Estimates from a network trained on simulations for possibly hypothetical materials:

Q: What does ML-DFT-r2SCAN give for CaAgSF (space group P4/nmm)?
A: The effective mass of a hole (m*_h) is 1.15 mₑ.

Q: What does ML-DFT-r2SCAN give for LaGaSrO6 (space group P-31c) (at 300 K)?
A: The lattice thermal conductivity without isotope scattering is 3.09 W/m-K.

Q: What does ML-r2SCAN+U give for FePb2AsO8 (space group Cmmm)?
A: The formation energy from the elements is -1.24 eV atom⁻¹.

Task: estimate the ML-RPBE result for the (001) surface of Ru5GaGe4 (space group P4/mmm).
Answer: ΔE_N (RPBE) 0.80 eV

Q: What does ML-r2SCAN+rVV10 with HSE06 band edges give for Fm-3m CaF2(111) on I4/mmm OsAl2(001)?
A: The valence band step from the substrate to the film is -6.75 eV.

Task: estimate the ML-DFT-r2SCAN result for Y0.56Al0.2Sn0.13Mg0.11Ox glass (remark: a learned potential made the glass).
Answer: ε_s 15.6

Task: estimate the ML-r2SCAN+rVV10 with HSE06 band edges result for the cubic GaSb (110)/rhombohedral RhF3 (11-20) heterointerface.
Answer: valence band step from the substrate to the film 1.78 eV

Task: estimate the ML-r2SCAN+rVV10 result for tetragonal LaOF (100) deposited on tetragonal AlGaAs2 (100) [zincblende (110)] (remark: this method failed a lab check).
Answer: ideal work of separation 1.61 J m-2

Q: What does ML-r2SCAN+rVV10 give for zirconium hafnium germanium oxide glass (Hf/(Zr+Hf+Ge) = 0.16, Ge/(Zr+Hf+Ge) = 0.06) (remark: a learned potential made the glass)?
A: The formation energy relative to the pure elements is -3.57 eV atom⁻¹.

Task: estimate the ML-DFT-r2SCAN result for SmMn4Al8 (space group I4/mmm).
Answer: Drude plasma energy ħΩ_p 2.65 eV

Task: estimate the ML-DFT-r2SCAN result for RaSi6N8 (space group Imm2).
Answer: estimated band gap E_g 3.78 eV

Q: What does ML-DFT-HSE06 give for B12H8Br2CoN4 (space group Pnnm)?
A: The estimated band gap E_g is 3.18 eV.